Estimated by a model fitted to DFT

1. tetragonal TiGa$_{3}$(112) on top of rock-salt TbAs(100): estimated r²SCAN+rVV10 interfacial work of separation 1.44 J/m^2
2. P4/mbm Nb3Si2(100) on I4/m Ti5Te4(110): estimated r²SCAN+rVV10 interfacial work of separation 1.8 J/m^2
3. Fm-3m LaBi(100) on Pm-3m PaIr3(100): estimated r²SCAN+rVV10 interfacial work of separation 2.66 J/m^2
4. tetragonal SrO$_{2}$(001) on top of antiperovskite K$_{3}$OI(100): estimated r²SCAN+rVV10 interfacial work of separation 0.56 J/m^2
5. Fm-3m Co(100) on Pnma PtSi(101): estimated r²SCAN+rVV10 interfacial work of separation 3.74 J/m^2
6. Cu$_{3}$Au(111) on B-terminated aluminium diboride-structured ScB$_{2}$(0001): estimated r²SCAN+rVV10 (remark: this method has passed no lab check, and failed one on pairs that react) interfacial work of separation 3.83 J/m^2
7. tetragonal FePt(100) on top of cubic LiBr(110): estimated r²SCAN+rVV10 (remark: this method failed a lab check: work of separation) interfacial work of separation 1.02 J/m^2
8. W(110) on Sn-terminated 211 MAX-structured Zr$_{2}$SnC(0001): estimated r²SCAN+rVV10 (remark: this method has passed no lab check, and failed one on pairs that react) interfacial work of separation 3.55 J/m^2
9. Fm-3m Ni(100) on R-3c Al2O3(01-12): estimated r²SCAN+rVV10 (remark: this method failed a lab check: work of separation) interfacial work of separation 1.84 J/m^2
10. hexagonal Tc(10-11) on top of β′-TaRu(110): estimated r²SCAN+rVV10 interfacial work of separation 5.46 J/m^2
11. P63/mmc Co(10-10) on P-6m2 WC(11-20): estimated r²SCAN+rVV10 interfacial work of separation 4.48 J/m^2
12. AlB2-type YbSi$_{2}$(11-21) on top of anti-ThCr2Si2-type Gd$_{2}$BiO$_{2}$(001): estimated r²SCAN+rVV10 interfacial work of separation 2.03 J/m^2